According to ML-r2SCAN meta-GGA, Sm2CdSnS6 (space group P41212) (remark: without LO-TO splitting) has a top zone-centre optical mode of 354 cm-1.

According to ML-r2SCAN meta-GGA, Y4InS2 (space group Cmcm) has an incompressibility of 76 GPa.

At the ML-r2SCAN+rVV10 level, GeTaH7 (space group P21) shows a hole eff. mass of 1.0 m_0.

At the ML-r2SCAN meta-GGA level, Y11Ir4In9 (space group Cmmm) shows an ω_p of 2.8 eV.

At the ML-GW (G₀W₀@HSE06) level, Li4ZnAlAs3 (space group Pm-3n) shows an estimated E_g of 2.0 eV.

According to ML-r2SCAN+rVV10 with HSE06 band edges, P-1 HfZrO4(110) [baddeleyite (110)] on F-43m BN(110) has a ΔE_v (HfZrO4 relative to BN) of -1.4 eV.

According to ML-r2SCAN meta-GGA, the (110) surface of MgMoO4 (space group C2/c) (from the bulk band edges) has a VBM depth below vacuum of 7.4 eV.

At the ML model of the study of adsorption in HSE06 (starting from r2SCAN+rVV10's structures) level, the (103) surface of Mg30NiCrO32 (space group P4/mmm) shows a HSE06-calculated sulfur adsorption energy ΔE_S of -1.0 eV.